README: all listed values are machine-learned estimates of what the stated method would give and should not be cited as calculations or measurements. Some random noise has been added.

Surrogate HSE E_bind (isolated defects minus complex) for neutral pair from neutral constituents for the Mo–Sc complex (Mo_Si–Sc_i) in Si-I: about 2.34 eV.
Evaluating the pair binding energy (energy released on pairing) for neutral defects for Pd substituting for Ge paired with Be substituting for Si in zinc-blende Si$_{0.5}$Ge$_{0.5}$ (F$\bar{4}$3m, cubic, ordered alloy structure) with surrogate HSE gives 0.35 eV.
The binding energy (positive if they attract) (between neutral defects) that surrogate HSE assigns to a Hf_Si-Cl_i pair in Si-I is about 2.4 eV.
When the aluminum–magnesium complex (Al$_{\mathrm{i}}$–Mg$_{\mathrm{Ge}}$) in α-germanium is treated with surrogate HSE, the association energy (neutral defects, > 0 is attractive) is about 1.8 eV.
The surrogate HSE functional places the trapping energy (energy released when the neutral cluster binds one more neutral interstitial) for a cluster of two Be substituted next to a vacancy in Ge (germanium) after capturing an interstitial S atom at 4.9 eV.
Property: stepwise interstitial binding energy; system: an interstitial Cr atom attached to a cluster of four Al substituted next to a vacancy in diamond cubic Si (Fd-3m) (remark: all defects neutral); surrogate HSE value: 2.4 eV.
With surrogate HSE, the incremental binding energy (separate cluster and interstitial minus the combined complex, all neutral) for an extra Ag atom between lattice sites held at the vacancy-centred Sb3V cluster in diamond-cubic Ge is about 2.4 eV.
Using surrogate HSE, we find that the interstitial trapping energy (energy before capture minus energy after, neutral charge states throughout) for a single B interstitial trapped by a vacancy decorated with four Be on adjacent substitutional sites in elemental silicon-I is 4.2 eV.
